1. KTi6Al3Fe6Co3Sn [P21/c]: ML-r²SCAN estimated bandgap 0.00 eV
2. CaCuPt10W3 [R3, no. 146]: ML-r²SCAN estimated bandgap 0.00 eV
3. TaNiPt(100) [Ama2, no. 40]: ML-r²SCAN work function 4.92 eV
4. a-Ge0.48Te0.38Ga0.07Si0.07: ML-r2SCAN+D3 (remark: a learned potential made the glass) energy of formation 0.01 eV atom⁻¹
5. P4/mbm Nb3Si2(110) on P-3m1 Al2O3(0001): ML-r2SCAN+rVV10 (remark: this method failed a lab check) W_sep 0.92 J/m²
6. amorphous silicon lanthanum oxynitride (Si0.83La0.17O1.08N0.556): ML-r²SCAN (remark: a learned potential made the glass) energy of formation -2.35 eV atom⁻¹
7. C13H11BF2N2O [P-1]: ML-r2SCAN+rVV10 estimated bandgap 2.11 eV
8. TaNb2ReNi2 [P1, no. 1]: ML-GGA-PBEsol modulus of rigidity (G) 93 GPa
9. Sn3GeS4 [Pmm2, no. 25]: ML-r²SCAN optical permittivity ε_opt 14.4
10. Na3BiPd3Te4 [P-43m, no. 215], V_Te[0] center, Te-rich: ML-r²SCAN energy of formation 1.91 eV
11. Hf3CoSi3 [C2/m], Co and Si on each other's sites, charge: 0: ML-r²SCAN swap energy ΔE_swap for two nearby atoms 2.14 eV
12. P63mc AlN(10-10) on Ia-3 Sc2O3(110): ML-r2SCAN+rVV10 with HSE06 band edges band offset VBM(AlN) − VBM(Sc2O3) 1.30 eV